Surrogate-model predictions for possibly hypothetical materials:

[ML-r²SCAN] TiZr5Si3(391) surface (space group Cmmm): specific surface energy = 1.99 J/m²
[ML-r2SCAN, quasi-harmonic to first order] CdGeP2 (space group I-42d): mean linear thermal expansion coefficient at 300 K from r2SCAN = 5.9 10⁻⁶/K
[ML-r2SCAN+rVV10] RbNa(NH2)2 (space group Pnma): E_f = -0.45 eV/atom
[ML-r²SCAN] ScAl2Bi3O9(010) surface (space group P2_1): VBM depth below vacuum = 6.08 eV
[ML-r²SCAN] Sr2AuIn7 (space group P4mm): shear modulus of elasticity = 17.1 GPa
[ML-r²SCAN] GaPa2AsO8 (space group P-42m): electronic contribution to the dielectric constant from r2SCAN = 5.16
[ML-r2SCAN+rVV10] BeAl2SiAs4 (space group I-42m): E_f = -0.43 eV/atom
[ML-r²SCAN] Hf2SiC (space group P63/mmc), (10-10) surface: work function Φ = 3.80 eV
[ML-r²SCAN] Ba2MgTe3(101) surface (space group Pnma): VBM depth below vacuum = 4.28 eV
[ML-HSE] AgIn2AsSe2 (space group P4_2/mmc): ion-clamped dielectric constant = 8.5
[ML-r²SCAN] CuV2S4(111) surface (space group Fd-3m): work function Φ = 4.68 eV
[ML-r2SCAN+rVV10 with HSE06 band edges] Pnma GaO2H(100)/P4mm BaTiO3(100) interface: valence-band offset (GaO2H minus BaTiO3) = -1.19 eV